Surrogate-model predictions

ML-predicted HSE06 predicts that Ni on C's site next to interstitial Na in C in Fd-3m (remark: shallow levels aren't counted) has a (0/-) charge transition level above the VBM of 3.01 eV.

ML-estimated HSE06 predicts that Mn on the Zn site adjacent to an interstitial H atom in wurtzite zinc monoxide has a pair binding energy (Mn_Zn× + H_i• -> (Mn_Zn–H_i)•, energy released on pairing) of 0.2 eV.